Machine-learning estimates, not calculations

crystal & system & theory & remark & thermodynamic charge transition level (+1/0) from the valence band [eV] \\
\hline
m-HfO2 & In on Hf's site next to Nb on Hf's site & surrogate HSE06 & shallow levels aren't counted & 0.35 \\